- rhombohedral YOF(0001) on tetragonal KAlF4(001): ML-r²SCAN+rVV10 with HSE06 band edges valence offset (film less substrate) 0.39 eV
- amorphous arsenic-antimony-tellurium-selenium (26 at.% As, 5 at.% Sb, 33 at.% Te and 36 at.% Se): ML-r²SCAN+rVV10 (remark: a learned potential made the glass) Young's modulus 17.1 GPa
- triclinic Cs2Rb7Se4Te4 (space group P-1): ML-HSE06 estimated band gap 1.21 eV
- Ag7ZnCr8V8S32 (space group Fmm2): ML-r²SCAN shear modulus 30.9 GPa
- (10-1)-oriented monoclinic Bi3Sb2Se2 surface (space group C2/m): ML-r²SCAN+rVV10 surface energy 0.34 J/m2
- tetragonal Ba3Bi12SrY4 (space group I4mm): ML-r²SCAN bulk modulus 40.5 GPa
- cubic HfO4Ti3 (space group Pm-3m), vacancy-mediated oxygen self-diffusion, path: the easiest: ML-r²SCAN on a learned potential's paths migration barrier 1.88 eV
- (102)-oriented tetragonal AsBi3Ga4 surface (space group I-42m): ML-r²SCAN+rVV10 surface energy 0.56 J/m2
- (001)-oriented monoclinic arsenic pentoxide surface (space group P21/m): ML-r²SCAN+D4 ionization energy 9.51 eV
- HoTeF (space group P4/nmm): ML-r²SCAN electronic permittivity 7.54
- TaNb3In2C2 (space group P3m1), (11-20) surface: ML-r²SCAN+rVV10 work function 3.83 eV
- Li3YIn4 (space group I-4m2), (100) surface: ML-r²SCAN+rVV10 surface energy 0.88 J/m2
- orthorhombic CaSc2 (space group Pnma): ML-r²SCAN (remark: without LO-TO splitting) highest zone-center phonon frequency 216 cm-1
- triclinic B4GaIr8MgSr (space group P-1): ML-r²SCAN estimated band gap 0.00 eV
- trigonal AlBa2SnZn4 (space group P-3m1): ML-r²SCAN plasma frequency 3.68 eV
- α-cristobalite-structured SiO2(101) with a Re(0001) overlayer: ML-r²SCAN+rVV10 with HSE06 band edges electron barrier 3.67 eV